Neural-network predictions for known or invented materials (not simulated directly):

When the SnO2-terminated BaSnO3 (001)–Al3Sc (111) interface is calculated with ML-r²SCAN+rVV10 with HSE06 band edges, the n-type barrier height is -0.57 eV.

We ran ML-DFT-r2SCAN on tetragonal MnCoPt2 (P4/mmm, #123) and found that its K0 is 197 GPa.

When amorphous Si46Cu39Hf15 oxide is calculated with ML-DFT-HSE06 (remark: a learned potential made the glass), the predicted gap with tail states is 4.66 eV.

We ran ML-r²SCAN+rVV10 with HSE06 band edges on a film of Fm-3m YN (100) on P-3m1 CaZn2As2 (10-11) and found that its VBO (film − the substrate) is -1.13 eV.

We ran ML-r²SCAN+rVV10 with HSE06 band edges on the Y2SiO5 (−111)–Zr (0001) interface and found that its n-type barrier height is 1.95 eV.

When tetragonal Nb4Pt5Ge5 (I-4, #82) is calculated with ML-DFT-r2SCAN, the me* is 0.59 m₀.

We ran ML-DFT-r2SCAN on monoclinic Ag3GaSnO5 (C2/m, #12) and found that its high-frequency dielectric constant ε∞ is 5.59.

When P-3m1 HfS2 (0001) covered by Pa-3 MgTe2 (100) is calculated with ML-r²SCAN+rVV10 (remark: this method failed a lab check), the ideal work of separation is 0.23 J m-2.